Surrogate-model predictions

surrogate HSE06 predicts that vacancy-mediated Lu_Ga (V_Ga partner) carrying total charge -3 in β-Ga2O3 has a diffusion barrier of 2.14 eV.
ML-estimated HSE06 predicts that the Ga_In-Na_In complex in bixbyite In2O3 (Ia-3) (remark: shallow levels aren't counted) has a 0/-1 ionization level above the VBM of 0.88 eV.
ML-HSE06 gives a Sc atom occupying a Si site next to interstitial H in α-quartz SiO2 (P3221) (remark: shallow levels aren't counted) a transition level above valence band (+1/0) of 0.52 eV.
surrogate HSE06 gives Mn on Hf's site next to Ti on Hf's site in monoclinic HfO2 (P21/c) (remark: shallow levels aren't counted) a ε(-3/-4) − E_V of 5.31 eV.
ML-estimated HSE06 gives Zn on the Zr site beside a N atom occupying an O site in zircon (ZrSiO4) a defect-pair binding energy for N_O(+4) + Zn_Zr(-1) → N_O–Zn_Zr(+3) of 3.98 eV.
estimated HSE06 gives a complex of a Pt_Si substitution and a Si interstitial in c-Si a binding energy with the Fermi level at the valence band's top of 1.42 eV.
surrogate HSE06 predicts that a titanium atom occupying a gallium site beside an arsenic atom occupying a gallium site in wurtzite GaN (remark: shallow levels aren't counted) has a position of the +2/+1 level above the VBM of 1.9 eV.
ML-HSE06 predicts that the Na_Al-As_i complex in zinc-blende AlAs (F-43m) has a binding energy (positive if they attract) (Na_Al(0) + As_i(+1) → Na_Al–As_i(+1)) of 2.11 eV.